Estimates, from a fitted model

Columns: ML-estimated band gap E_g [electronvolts]; ML-estimated fusion temperature [K]; ML-estimated bulk modulus [GPa]; ML-estimated highest phonon frequency [cm⁻¹]
Ca$_{0.9}$Sr$_{0.1}$CO$_{3}$ = 6.87 1313 71 1525
Ge$_{0.56}$Sn$_{0.44}$Te = 0.44 783 32.5 166
ScAgSnS$_{4}$ = 1.46 1300 71 361
Ca$_{0.7}$Cd$_{0.3}$CO$_{3}$ = 5.49 1321 82 1473
Cs$_{2}$SnI$_{5}$Br$_{0.98}$Cl$_{0.02}$ = 1.37 720 10.5 186
AgHgAsS$_{2.4}$Se$_{0.6}$ = 1.81 745 32.5 376
Ho(GaS$_{2}$)$_{3}$ = 2.76 1354 54 404
Bi3AlTe6 (R3m) = 0.29 876 35.1 240
NbTlS2O7 = 3.45 885 27.0 1140
Rb$_{2}$CoAs$_{2}$BrF$_{18}$ = 3.55 502 17.0 739
LaMo$_{0.6}$W$_{0.4}$N$_{3}$ = 1.20 1834 151 918
Ni6PBrO5 (F-43m) = 2.38 1640 137 696
Sn$_{3}$Mo$_{2}$S$_{5}$O$_{15}$ = 3.05 805 24.2 1026
TlGdS2 = 2.19 1572 46.8 253
Cs$_{2}$LiLaBr$_{6}$ = 5.89 958 16.5 202
Na$_{1.96}$Li$_{0.04}$O = 3.51 1283 53 344
RbV(AgSe$_{2}$)$_{2}$ = 1.24 934 22.3 351
TiO1.75Se0.25 = 1.34 1736 136 725
HgGa$_{2}$Te$_{4}$ = 1.30 998 32.2 215
HfGa$_{2}$Fe$_{2}$B$_{2}$O$_{11}$ = 2.44 1564 198 1142
Cs2SnBr1.1Cl4.9 = 4.15 792 10.5 305
TaSr$_{2}$FeS$_{6}$ (Fm-3m, No. 225) = 0.80 1520 70 409
Tb$_{1.36}$Cu$_{1.64}$PS$_{4}$ = 2.26 1340 72 464
ZnInGaSe$_{4}$ = 2.18 1316 41.7 251